compound	theory	remark	result
InAlP (31.25% In)/InSb interface (substrate: Si0.25Ge0.75(001))	ML-HSE06 + spin-orbit coupling	this method failed a lab check	Ev(In0.3125Al0.6875P) - Ev(InSb) -2.12 eV
SiGe (75% Ge)/Si0.5625Ge0.3125Sn0.125 interface (substrate: Si(001))	ML-HSE06 + spin-orbit coupling	this method failed a lab check	Ev(Si0.25Ge0.75) - Ev(Si0.5625Ge0.3125Sn0.125) 0.03 eV
InGaP (93.75% In)/InP interface (substrate: InP(001))	ML-HSE06 + spin-orbit coupling	this method failed a lab check	Ev(In0.9375Ga0.0625P) - Ev(InP) 0.02 eV
GaAsP (75% P)/Al0.5Ga0.5As0.8125P0.1875 interface (substrate: GaAs(001))	ML-HSE06 + spin-orbit coupling	this method failed a lab check	Ev(GaAs0.25P0.75) - Ev(Al0.5Ga0.5As0.8125P0.1875) 0.15 eV
SiGe (9.375% Ge)/SiGe (59.375% Ge) interface (substrate: Si0.75Ge0.25(001))	ML-HSE06 + spin-orbit coupling	this method failed a lab check	Ev(Si0.90625Ge0.09375) - Ev(Si0.40625Ge0.59375) -0.45 eV
SiGe (53.125% Ge)/In0.375Al0.625As0.125P0.875 interface (substrate: Ge(110))	ML-HSE06 + spin-orbit coupling	this method failed a lab check	Ev(Si0.46875Ge0.53125) - Ev(In0.375Al0.625As0.125P0.875) 0.97 eV
InGaAs (18.75% In)/InAlAs (56.25% In) interface (substrate: In0.25Ga0.75As(001))	ML-HSE06 + spin-orbit coupling	this method failed a lab check	Ev(In0.1875Ga0.8125As) - Ev(In0.5625Al0.4375As) 0.15 eV
In0.5Al0.4375Ga0.0625As/InGaAs (31.25% In) interface (substrate: Ge(001))	ML-HSE06 + spin-orbit coupling	this method failed a lab check	Ev(In0.5Al0.4375Ga0.0625As) - Ev(In0.3125Ga0.6875As) -0.20 eV